# ML estimates for materials that may not exist (not calculations)

Q: What does ML-HSE give for CaLaInCu2As2 (space group #187)?
A: The estimated band gap is 0.00 eV.

Q: What does ML-r²SCAN give for Ni2BrF8 (space group C2/m)?
A: The formation energy is -1.58 eV per atom.

Task: estimate the ML-r2SCAN with HSE06 band edges result for a potassium substitutional on barium in baria (space group #225) (remark: further charges may be stable).
Answer: transition level above valence band (0/-1) 0.33 eV

Q: What does ML-r2SCAN with HSE06 band edges give for a carbon substitutional on oxygen in Ag10Si4O13 (space group #2) (remark: further charges may be stable)?
A: The transition level above valence band (+1/0) is 0.65 eV.